| crystal | space group | system | method | remark | result |
|---|---|---|---|---|---|
| amorphous Si0.62Sr0.38O1.042N0.385 | - | - | ML-r2SCAN meta-GGA | a learned potential made the glass | estimated bandgap energy with band tails included 3.32 eV |
| InBO3 | R-3c | Fe on O's site, in the growth that favours it most | ML-r2SCAN with HSE06 band edges | further charges may be stable | ΔHf (EF = E_VBM + Eg/2) 2.71 eV |
| Sn15TaTe16(01-18) surface | R3m | - | ML-r2SCAN+D4 | - | electron work function 4.09 eV |
| MgO9Ra3Sb2 | P6_3/mmc | Ni_Mg, optimal growth conditions for forming the defect | ML-r2SCAN with HSE06 band edges | further charges may be stable | ΔHf (EF = E_VBM + Eg/2) 0.07 eV |
| CsAsP2 | P3 | - | ML-r2SCAN, quasi-harmonic to first order | - | r²SCAN orientation-averaged coefficient of linear thermal expansion at 300 K 26.0 10⁻⁶/K |
| CuPt6Rh5 | Immm | - | ML-r2SCAN meta-GGA | - | shear modulus μ 102 GPa |
| amorphous 87.5SiO2-4.2Al2O3-8.3TiO2 (mol%) | - | - | an ML model of a learned potential | - | mass density 2.22 g/cc |
| amorphous Hf66Co20Y7Si7 oxide | - | - | ML-r2SCAN+rVV10 | a learned potential made the glass | mass density 8.16 g/cc |